Q: What does ML-RPBE give for the (105) surface of tetragonal aluminum diboride (AlB2) [I41/amd, No. 141]?
A: The RPBE adsorption energy of Cl is -1.48 eV.

Task: estimate the ML-RPBE result for the orthorhombic TaWCN(100) surface [Pmm2, No. 25].
Answer: RPBE adsorption energy of O -1.40 eV

Q: What does an ML model of the study of adsorption in HSE06+D4 (starting from r²SCAN's structures) give for the tetragonal WGe(001) surface [P4/nmm, No. 129]?
A: The energy of adsorption of H2O from the D4-corrected HSE06 hybrid functional is -0.25 eV.

Q: What does ML-DFT (r2SCAN) give for the orthorhombic TiIr(110) surface [Cmmm, No. 65]?
A: The CO adsorption energy (r2SCAN) is -2.05 eV.

Q: What does ML-RPBE give for the tetragonal Fe2IrB2(211) surface [P4/mbm, No. 127]?
A: The RPBE adsorption energy of H is -0.35 eV.

Task: estimate the ML-RPBE result for the hexagonal ThPtRhH2(10-11) surface [P63/mmc, No. 194].
Answer: RPBE adsorption energy of N -0.39 eV

Task: estimate the ML-RPBE result for the tetragonal Mn3Pd6Pb(112) surface [P4/mmm, No. 123].
Answer: RPBE adsorption energy of C 2.99 eV

Q: What does ML-DFT (r2SCAN) give for the tetragonal TiMnPd6(112) surface [P4/mmm, No. 123]?
A: The r²SCAN ΔE_ads(H) is -0.66 eV.

Q: What does an ML model of the study of adsorption in HSE06 (starting from r²SCAN's structures) give for the orthorhombic HfZr2N(100) surface [Cmmm, No. 65]?
A: The Ead of N using HSE06 is -3.06 eV.

Task: estimate the ML model of the study of adsorption in HSE06+D4 (starting from r²SCAN's structures) result for the orthorhombic Nd3GaO6(110) surface [Cmc21, No. 36].
Answer: adsorption energy ΔE_F calculated with HSE06+D4 0.61 eV

Task: estimate the ML model of the study of adsorption in HSE06+D4 (starting from r²SCAN's structures) result for the tetragonal Zr2MgAu3Al2(112) surface [P-4m2, No. 115].
Answer: adsorption energy ΔE_H calculated with HSE06+D4 -0.83 eV

Task: estimate the ML-RPBE result for the (100) surface of Sr3Ti2O7 [Cmc21].
Answer: RPBE adsorption energy of H 0.46 eV

Q: What does ML-RPBE give for the orthorhombic NdNiGa2(131) surface [Cmmm, No. 65]?
A: The RPBE adsorption energy of H is -0.43 eV.

Task: estimate the ML-RPBE result for the tetragonal Fe4CoAl5(110) surface [P4/mmm, No. 123].
Answer: RPBE adsorption energy of O -0.79 eV

Q: What does an ML model of the study of adsorption in HSE06 (starting from r²SCAN's structures) give for the tetragonal HgCoRh(100) surface [I4/mmm, No. 139]?
A: The HSE06 adsorption energy of OH is 0.37 eV.

Task: estimate the ML-DFT (r2SCAN) result for the hexagonal La2ZnAl3(10-13) surface [P63/mmc, No. 194].
Answer: r²SCAN ΔE_ads(Cl) -2.65 eV

Task: estimate the ML model of the study of adsorption in HSE06 (starting from r²SCAN's structures) result for the triclinic NbV2O6(100) surface [P1, No. 1].
Answer: HSE06 adsorption energy of CO -0.44 eV

Task: estimate the ML-RPBE result for the orthorhombic Y8Au7In3(331) surface [Cmmm, No. 65].
Answer: RPBE adsorption energy of CO -1.11 eV

Q: What does ML-DFT (r2SCAN) give for the tetragonal HfCoC2(111) surface [P4/nmm, No. 129]?
A: The H2O adsorption energy (r2SCAN) is -0.90 eV.

Task: estimate the ML model of the study of adsorption in HSE06+D4 (starting from r²SCAN's structures) result for the (01-1) surface of Zn3V4(PO4)6 [P-1].
Answer: energy of adsorption of NH3 from the D4-corrected HSE06 hybrid functional -1.60 eV

Task: estimate the ML-DFT (r2SCAN) result for the tetragonal Zr2TcY(001) surface [P4/mmm, No. 123].
Answer: CO adsorption energy (r2SCAN) -3.55 eV

Task: estimate the ML-RPBE result for the orthorhombic CoMo2C2(130) surface [Cmcm, No. 63].
Answer: RPBE adsorption energy of O -0.32 eV

Q: What does ML-RPBE give for the (0001) surface of rhombohedral cobalt(III) selenide (Co2Se3) [R-3m, No. 166]?
A: The RPBE adsorption energy of CO is -0.17 eV.

Q: What does an ML model of the study of adsorption in HSE06+D4 (starting from r²SCAN's structures) give for the orthorhombic Zr3Ir18Nb3Hg5Cd(001) surface [Cmm2, No. 35]?
A: The energy of adsorption of CO from the D4-corrected HSE06 hybrid functional is -0.39 eV.

Task: estimate the ML model of the study of adsorption in HSE06+D4 (starting from r²SCAN's structures) result for the tetragonal K4Hf3Ti9N16(100) surface [P4mm, No. 99].
Answer: energy of adsorption of H2O from the D4-corrected HSE06 hybrid functional -1.12 eV

Task: estimate the ML-RPBE result for the (101) surface of La5GeBi4 [I4/m].
Answer: RPBE adsorption energy of H -0.19 eV

Q: What does an ML model of the study of adsorption in HSE06 (starting from r²SCAN's structures) give for the tetragonal Zr5Al13Ge2(100) surface [I-4, No. 82]?
A: The Ead of O using HSE06 is -2.19 eV.

Q: What does ML-RPBE give for the (011) surface of NiSb [Pnma]?
A: The RPBE adsorption energy of H is 0.06 eV.

Task: estimate the ML-RPBE result for the hexagonal Ba2MnCu(0001) surface [P63/mmc, No. 194].
Answer: RPBE adsorption energy of N -0.46 eV

Task: estimate the ML-RPBE result for the (001) surface of La4Pd5Au2 [P2/m].
Answer: RPBE adsorption energy of O -1.39 eV

Task: estimate the ML model of the study of adsorption in HSE06 (starting from r²SCAN+rVV10's structures) result for the triclinic C13H7ClN2O2(212) surface [P-1, No. 2].
Answer: Ead of O using HSE06 2.45 eV

Q: What does ML-RPBE give for the tetragonal RhNiSi4(101) surface [P4/mmm, No. 123]?
A: The RPBE adsorption energy of OH is -0.34 eV.